Note: every value here is a machine-learned estimate of the named method's result; none was calculated or measured. Some random noise has been added.

The interface segregation energy (referenced to the dopant inside the semiconductor, negative if the best interface site attracts it) for the F_i defect at the boundary between Si(001) and a film of amorphous Al2Hf2O7 (remark: an idealized interface; a learned potential made the glass), according to surrogate r2SCAN, is -1.6 eV.
The segregation energy (minimum dopant energy over interface sites minus its energy within the semiconductor) for interstitial Ni placed at the PtAl2-on-Ge(001) interface (remark: an idealized interface), according to surrogate r2SCAN, is -1.8 eV.
In this work, the dopant segregation energy (best interface site relative to the semiconductor interior, negative if the interface is preferred) for interstitial Zr at the plane of contact between TiB and Si(110) (remark: an idealized interface) at the surrogate r2SCAN level is about -2.2 eV.
Surrogate r2SCAN predicts the dopant segregation energy (positive if the dopant prefers the semiconductor interior to every interface site) for an interstitial H atom at the interface of amorphous Al2O3 on Si(001) (remark: an idealized interface; a learned potential made the glass) to be -0.8 eV.
Within the surrogate r2SCAN approximation, the segregation energy (energy change on moving the dopant from inside the semiconductor to its most stable interface site) for B substituting for Si at the Si(110) face beneath a layer of Cd (remark: an idealized interface) takes the value -0.70 eV.
Estimated segregation energy per dopant atom for the PdSn3/Si(110) heterointerface hosting interstitial vanadium (remark: an idealized interface) (surrogate r2SCAN): about -1.5 eV.
